Estimates, from a fitted model

Columns: ML-estimated highest zone-center phonon frequency [cm-1]; ML-estimated total thermal conductivity [W/(m K)]; ML-estimated volume per atom [Å³]
NaAg<sub>3</sub>(IrO<sub>3</sub>)<sub>2</sub>: 668 2.5 13.10
Li<sub>2</sub>ReF<sub>6</sub>: 671 2.1 11.11
K<sub>2</sub>CuAs<sub>3</sub>Se<sub>9</sub>: 303 0.8 27.0
RbTbO<sub>2</sub>: 464 3.2 17.32
NaReS<sub>4</sub>: 486 2.2 22.8
LiBr<sub>0.3</sub>Cl<sub>0.7</sub>: 228 1.8 18.38
Li3SmSe3 (R3m, no. 160): 330 2.0 21.5
Sr3CaNb2O9: 825 2.1 13.88
COFCl: 1869 1.6 17.29
Ni<sub>2</sub>FeH<sub>6</sub>: 1484 20 5.93
NiAsSe3: 298 2.9 21.3
LaMg<sub>2</sub>Ru: 285 12 22.4
MnTe2I (P21/c): 197 1.2 32.9
Br<sub>9</sub>Ge<sub>2</sub>Rb<sub>3</sub> (P6<sub>3</sub>/mmc): 247 0.46 34.2
SrCaLa<sub>2</sub>W<sub>3</sub>O<sub>14</sub>: 882 2.1 13.79
Cr<sub>0.9</sub>Mn<sub>0.1</sub>S: 367 2.2 15.98
Ba<sub>3</sub>Pr<sub>2</sub>Hf<sub>3</sub>Ge<sub>9</sub>O<sub>30</sub>: 909 1.8 15.29
Cs<sub>2</sub>Li<sub>4</sub>GeH<sub>13</sub>N<sub>7</sub>: 2768 1.3 11.22
KCrW<sub>2</sub>O<sub>8</sub>: 995 2.5 14.61
Cr<sub>2</sub>BSb<sub>0.36</sub>S<sub>0.64</sub>: 655 5.9 11.85
NaMn<sub>0.68</sub>Sn<sub>1.32</sub>O<sub>4</sub>: 708 3.1 12.17
erbium iron garnet (Er<sub>3</sub>Fe<sub>5</sub>O<sub>12</sub>): 732 5.6 11.74
Nb2Cu4As3: 291 4.0 14.67
HfNiN<sub>2</sub>: 660 12 10.28
KBTeO<sub>5</sub>: 1202 2.5 13.24
NaCdCO<sub>3</sub>F: 1529 2.0 12.77
Ca2CuMoO6: 816 2.2 11.87
Sr<sub>5</sub>Si<sub>2</sub>N<sub>6</sub> (C2/c): 911 2.2 16.52
Al<sub>2</sub>O<sub>12</sub>Se<sub>3</sub>: 1015 4.9 12.79
La<sub>2</sub>NiSnO<sub>6</sub>: 687 3.0 12.78
LaSGe (I4<sub>1</sub>md): 295 8 23.6
KCr(GeO<sub>3</sub>)<sub>2</sub> (C2/c): 900 3.6 12.77